Rough figures, taken from calculations and perturbed at random

Crystal, Space group, System, Theory, Remark, Result
4H-SiC, P63mc, Sc_Si-V_C complex, approximate HSE06, -, +1/0 charge-state transition energy above the VBM 1.82 eV
wurtzite AlN, P63mc, Sc_Al-V_Al complex, approximate HSE06, Sc_Al–v_Al can rearrange into a lower defect, ε(-1/-2) referenced to the valence band edge 2.43 eV
monoclinic HfO2, -, La on the Hf sublattice as a nearest neighbour of an interstitial Li atom, approximate HSE06, -, (+1/0) level measured from the valence band maximum 0.92 eV
HfZrO4, Pc, "Ga_Hf-Ta_Hf complex, an ordered alloy", approximate HSE06, some electrons of Ga_Hf–Ta_Hf(-4) may be the host's own; some electrons of Ga_Hf–Ta_Hf(-5) may be the host's own; Ga_Hf–Ta_Hf(-5) may not be converged; the host may rearrange around Ga_Hf–Ta_Hf(-5); the host may rearrange around Ga_Hf–Ta_Hf(-4), (-4/-5) level measured from the valence band maximum 5.24 eV